Al2 Sn1 Y5 (space group I4/mcm) by ML-r2SCAN -> estimated bandgap energy 0.0 eV
Mo7 O25 P2 (space group P2_1/c) by ML-HSE06 -> estimated bandgap energy 1.2 eV
molybdenum diphosphide (010) (space group Cmc2_1) by ML-r2SCAN -> CO adsorption energy (r2SCAN) -1.2 eV
amorphous Mg53Si24Co23 oxide by ML-r2SCAN (remark: a learned potential made the glass) -> formation energy per atom (ΔEf) -2.7 eV/atom
Ni2 V3 W1 (space group R-3m) by ML-r2SCAN -> plasma energy ħω_p 3.0 eV
amorphous Mo78Ta22 (at.%) by ML-r2SCAN (remark: a learned potential made the glass) -> mass density ρm 11.5 g/cm3
Ga6Si5 (space group R-3c), Si migration by the vacancy mechanism, path: the easiest by ML-r²SCAN on a learned potential's paths -> activation energy for migration 0.7 eV
B6 O16 Si2 Sr3 (space group P-1), (B_Si + Si_B) defect complex, charge: 0 by ML-r2SCAN -> close anti-site pair energy 0.8 eV
C16H6O8Pb2 (space group C2/m) by ML-r²SCAN+rVV10 -> E_f -0.5 eV/atom
LiCaP (space group P63/mmc), (0001) surface, from the bulk band edges by ML-HSE06 -> ionisation energy 2.4 eV
H-terminated diamond (110)–Co3B interface by ML-r²SCAN with HSE06 band edges (remark: this method failed a lab check) -> Schottky barrier Φn 4.9 eV
Cr2 Mo3 N8 Sc6 (space group P2/m) by ML-r2SCAN -> estimated bandgap energy 0.0 eV
Cs12 F2 O5 (space group C2/m) by ML-HSE06 -> estimated bandgap energy 2.0 eV
Co3 Mg1 Pd4 (space group P4/mmm) by ML-PBEsol -> E_f -0.1 eV/atom
La2 O16 Sc1 Sm1 Ta4 (space group P2_1/c) by ML-r2SCAN -> E_f -3.5 eV/atom
Hg1 Se4 Sn1 Tl2 (110) (space group I-42m) by ML-r2SCAN -> ionisation energy 4.7 eV
amorphous Ni85Bi15 oxide by ML-r²SCAN+rVV10 (remark: a learned potential made the glass) -> Young's modulus 84 GPa
Ba3 Cu1 O6 Pt1 (space group C2/c) by ML-r²SCAN and HSE06 -> optical permittivity ε_opt 4.4
HfO2–Mo3Ti interface by ML-r2SCAN (remark: a learned potential made the glass) -> ideal work of separation with unrelaxed surfaces 3.1 J m-2
monoclinic MgMoO4 (110) grown on X1-La2SiO5 (100) by ML-r²SCAN+rVV10 (remark: this method failed a lab check) -> W_sep 0.9 J m-2
amorphous Zr0.53Ga0.33Si0.08Al0.06O1.02N0.52 by ML-r2SCAN (remark: a learned potential made the glass) -> static relative permittivity 20
Ho2 O4 Si1 Te1 (space group Pbcm) by ML-r2SCAN -> electron band mass 1.5 m_0
Al1 Fe2 In10 Zr1 (space group P4/mmm) by ML-r2SCAN -> plasma energy ħω_p 3.2 eV
RbLiZn3O4 (space group Cm), neutral O vacancy, O-rich by ML-r2SCAN -> formation energy 4.2 eV
As2 In1 Te4 (space group R-3m), V_Te^0, Te-rich by ML-r²SCAN+rVV10 -> formation energy 0.6 eV
C12H8SrN2O6 (space group P2_1/c) by ML-HSE06 -> estimated bandgap energy 3.8 eV
Be1 C2 Cu1 F12 O4 Pd2 (10-2) (space group C2/c) by ML-r²SCAN+rVV10 -> surface energy 0.4 J m-2
Mg3P2 (space group Ia-3), Al on Mg's site, in the growth that favours it most by ML-r²SCAN with HSE06 band edges (remark: further charges may be stable) -> formation energy ΔEf with the Fermi level at the center of the bandgap -0.1 eV
N3 Sc2 Zr1 (10-12) (space group P-3m1) by ML-r²SCAN+rVV10 -> work function Φ 2.2 eV
rhodium (space group Fm-3m), dilute solid solution of germanium by ML-r2SCAN -> E_sol relative to the pure solute element -0.8 eV
In0.125Al0.5625Ga0.3125Sb/AlAs0.25P0.75 on GaSb(001) by ML-HSE06 with spin–orbit coupling (remark: this method failed a lab check) -> electron barrier from In0.125Al0.5625Ga0.3125Sb into AlAs0.25P0.75 -0.9 eV
La2MgPd3P4 (space group P-4m2) by ML-r2SCAN -> bulk modulus B0 110 GPa